Machine-learning estimates for known or invented materials.

* Zn15Ge (space group P-6m2), (21-30) surface: ML-RPBE adsorption energy of H by RPBE 0.4 eV
* Al(SeO₄)F (space group Cmcm): ML-DFT-r2SCAN hole mass 2.3 m_e